Machine-learning estimates for materials that may not exist.

Calculations on C2/m Ga4GeO8(20-1) on P42/mcm AgTaF6(001) with ML-r2SCAN+rVV10 with HSE06 band edges yield a barrier height for holes going from Ga4GeO8 to AgTaF6 of -1.9 eV.

With ML-DFT (r2SCAN), we obtain for TiCuHg in R-3, rhombohedral a compression modulus of 114 GPa.

Calculations on ZrTa8CoN7 in P-3m1 with ML-DFT (r2SCAN) yield an enthalpy of formation of -1.2 eV per atom.

Calculations on LaZr3N4 in Pm-3m with ML-PBEsol with spin–orbit coupling yield an electron-phonon resistivity at 300 K of 22 μΩ·cm.

Calculations on KAgSeO4 in P31c, trigonal (at 300 K) with ML-DFT (r2SCAN) yield an isotopically pure κph of 0.6 W/m·K.

With ML-DFT (r2SCAN), we obtain for AgPbSBr in Pmma, orthorhombic a r2SCAN-calculated ε_inf of 6.8.

With ML-r2SCAN+rVV10, we obtain for ErAs (100) [Fm-3m] deposited on BaF2 (111) [Fm-3m] (remark: this method failed a lab check) an ideal work of separation of 0.8 J m-2.

With ML-DFT (r2SCAN), we obtain for neutral V_In in In15AuSn4 in P4/mmm, tetragonal (In-rich) a ΔEf of 0.0 eV.